Surrogate-model predictions

compound & method & remark & ideal work of separation [J m⁻²] \\
\hline
Pd(110) (Fm$\bar{3}$m)/Mo$_{3}$Si(110) (Pm$\bar{3}$n) & ML-predicted r²SCAN+rVV10 & - & 5.45 \\
GeO$_{2}$(110) (rutile structure)–La(111) interface & ML-predicted r²SCAN+rVV10 & this method failed a lab check: a work of adhesion's change between two substrates & 2.76 \\
SrPo(100) (Fm$\bar{3}$m)/SrN$_{2}$O$_{6}$(100) (Pa$\bar{3}$) & ML-predicted r²SCAN+rVV10 & - & 0.36 \\
LiTl(100) (Pm$\bar{3}$m)/Ru(10$\bar{1}$0) (P6$_{3}$/mmc) & ML-predicted r²SCAN+rVV10 & - & 2.66 \\
SiC$_{2}$N$_{4}$(100) (Pn$\bar{3}$m)/ScPdSb(110) (F$\bar{4}$3m) & ML-predicted r²SCAN+rVV10 & - & 1.21 \\
Rh(100) (Fm$\bar{3}$m)/SrMnO$_{3}$(100) (Pm$\bar{3}$m) & ML-predicted r²SCAN+rVV10 & this method failed a lab check: work of separation & 3.04 \\
Im-3m K(110) on Pm-3m PrCd(110) & ML-predicted r²SCAN+rVV10 & - & 0.67 \\
NaTmS$_{2}$(10$\bar{1}$4) (R$\bar{3}$m)/SiGe(110) (F$\bar{4}$3m) & ML-predicted r²SCAN+rVV10 & - & 0.91 \\
TlInS$_{2}$(0001) (P6$_{3}$/mmc)/GeSe(100) (Pnma) & ML-predicted r²SCAN+rVV10 & - & 0.26 \\
Pm-3m TmAu(111) on Fm-3m VN(100) & ML-predicted r²SCAN+rVV10 & - & 2 \\
MoC(10$\bar{1}$0) (P$\bar{6}$m2)/CuInO$_{2}$(01$\bar{1}$2) (R$\bar{3}$m) & ML-predicted r²SCAN+rVV10 & this method failed a lab check: work of separation & 1.89 \\
C2/m Gd3BiO3(100) on P-4m2 Si3Ge(110) [diamond structure (100)] & ML-predicted r²SCAN+rVV10 & - & 1.4 \\
CaMoO$_{4}$(001) (scheelite type)–Au(111) interface & ML-predicted r²SCAN+rVV10 & this method failed a lab check: a work of adhesion's change between two substrates & 0.44 \\
ScPt(110) (Pm$\bar{3}$m)/TlI(111) (Cmcm) & ML-predicted r²SCAN+rVV10 & this method failed a lab check: work of separation & 0.76 \\
C2/m CuAl(10-1) on P6/mmm YCo5(10-10) & ML-predicted r²SCAN+rVV10 & - & 4.61 \\
CoGa(110) (Pm$\bar{3}$m)/BeF$_{2}$(10$\bar{1}$0) (P3$_{1}$21) & ML-predicted r²SCAN+rVV10 & this method failed a lab check: work of separation & 0.41 \\